ML-r²SCAN shifted to the HSE06 gap predicts that MgPtTeO6 (P-31c) has a birefringence at 589 nm of 0.234.
ML-r²SCAN shifted to the HSE06 gap predicts that HgTeSe2 (C2/m) has a birefringence at 589 nm of 1.61.
ML-r²SCAN+rVV10 shifted to the HSE06 gap gives K2Mg3Se4 (Ibam) a birefringence at 589 nm of 0.0238.
ML-r²SCAN+U+rVV10 shifted to the HSE06 gap predicts that F2MoBr4At2 (C2/m) has a birefringence at 589 nm of 1.51.
ML-r²SCAN+rVV10 shifted to the HSE06 gap predicts that Sc<sub>2</sub>GeO<sub>5</sub> (#80) has a birefringence at 589 nm of 0.0221.
ML-r²SCAN shifted to the HSE06 gap predicts that Ce<sub>2</sub>SrBaO<sub>6</sub> (#11) has a birefringence at 589 nm of 0.028.
ML-r²SCAN+U+rVV10 shifted to the HSE06 gap gives Ta<sub>7</sub>Sb<sub>10</sub>O<sub>18</sub>Cl<sub>8</sub> (#2) a birefringence at 589 nm of 0.49.
ML-r²SCAN shifted to the HSE06 gap predicts that Ca3UN4 (P2/c) has a birefringence at 589 nm of 0.122.
ML-r²SCAN+rVV10 shifted to the HSE06 gap gives Ba4Te3S (Pmmm) a birefringence at 589 nm of 0.0095.
ML-r²SCAN+rVV10 shifted to the HSE06 gap gives SrLiRbCl<sub>4</sub> (#11) a birefringence at 589 nm of 0.0199.
ML-r²SCAN+rVV10 shifted to the HSE06 gap gives C21H14ClFO2S (P-1) a birefringence at 589 nm of 0.55.
ML-r²SCAN shifted to the HSE06 gap predicts that SrAgF4 (I4/mcm) has a birefringence at 589 nm of 0.081.
ML-r²SCAN shifted to the HSE06 gap predicts that LaWN<sub>3</sub> (lanthanum tungsten nitride) (#26) has a birefringence at 589 nm of 0.53.
ML-r²SCAN+U shifted to the HSE06 gap gives Li5Zn3Sn2O10 (P-1) a birefringence at 589 nm of 0.59.
ML-r²SCAN+U shifted to the HSE06 gap predicts that Tl2NiGeO6 (P21/c) has a birefringence at 589 nm of 0.100.
ML-r²SCAN shifted to the HSE06 gap gives SnPtLa<sub>2</sub>O<sub>6</sub> (#11) a birefringence at 589 nm of 0.143.
ML-r²SCAN+rVV10 shifted to the HSE06 gap predicts that ScLiH<sub>2</sub>Cl<sub>8</sub> (#25) has a birefringence at 589 nm of 0.173.
ML-r²SCAN+U shifted to the HSE06 gap gives Ce<sub>2</sub>NCl<sub>2</sub>F (#72) a birefringence at 589 nm of 0.054.
ML-r²SCAN+U shifted to the HSE06 gap predicts that V<sub>2</sub>SnPaO<sub>8</sub> (#35) has a birefringence at 589 nm of 0.35.
ML-r²SCAN+U shifted to the HSE06 gap predicts that TiPtMnO<sub>6</sub> (#163) has a birefringence at 589 nm of 0.155.
ML-r²SCAN+rVV10 shifted to the HSE06 gap predicts that TaKF<sub>3</sub>Cl<sub>3</sub> (#160) has a birefringence at 589 nm of 0.041.
ML-r²SCAN shifted to the HSE06 gap predicts that Ca2TlSbO6 (P21/m) has a birefringence at 589 nm of 0.060.
ML-r²SCAN shifted to the HSE06 gap predicts that Sr6Mg5Al2Si11O36 (P1) has a birefringence at 589 nm of 0.0162.
ML-r²SCAN+rVV10 shifted to the HSE06 gap predicts that AsO<sub>2</sub> (arsenic dioxide) (#5) has a birefringence at 589 nm of 0.151.
ML-r²SCAN+U+rVV10 shifted to the HSE06 gap gives Rb2NaAgMo2Cl12 (Pca21) a birefringence at 589 nm of 0.26.
ML-r²SCAN+U shifted to the HSE06 gap gives Li4CoF6 (P2) a birefringence at 589 nm of 0.0122.
ML-r²SCAN+rVV10 shifted to the HSE06 gap predicts that C<sub>4</sub>F<sub>12</sub>Cu<sub>3</sub>P<sub>20</sub> (#2) has a birefringence at 589 nm of 0.48.
ML-r²SCAN shifted to the HSE06 gap predicts that Zr<sub>2</sub>Zn<sub>2</sub>SrO<sub>7</sub> (#139) has a birefringence at 589 nm of 0.0182.
ML-r²SCAN+rVV10 shifted to the HSE06 gap predicts that Na<sub>5</sub>As<sub>2</sub>Br<sub>2</sub> (#64) has a birefringence at 589 nm of 0.57.
ML-r²SCAN+rVV10 shifted to the HSE06 gap gives C<sub>3</sub>H<sub>14</sub>FGe<sub>2</sub>NiCu<sub>2</sub>O<sub>7</sub> (#2) a birefringence at 589 nm of 0.065.
ML-r²SCAN+rVV10 shifted to the HSE06 gap gives CsSbCl<sub>4</sub>F<sub>2</sub> (#84) a birefringence at 589 nm of 0.052.
ML-r²SCAN shifted to the HSE06 gap+SOC predicts that YF3 (Pnma) has a birefringence at 589 nm of 0.0164.